Crystal & Symmetry & Case & Theory & Remark & Result \\
\hline
Rb5Ag42 & P4/mmm & (001) surface & ML-r²SCAN+rVV10 & - & vacuum work function 2.1 eV \\
β-Ga₁.₇₅Al₀.₂₅O₃/β-Ga₁.₅In₀.₅O₃ heterostructure on a (001) β-Al₀.₇₅In₀.₂₅GaO₃ substrate & - & - & an ML model of a dielectric-dependent hybrid + SOC & this method failed a lab check & valence band offset ΔE_v (positive if lower in β-In₀.₅Ga₁.₅O₃) -0.1 eV \\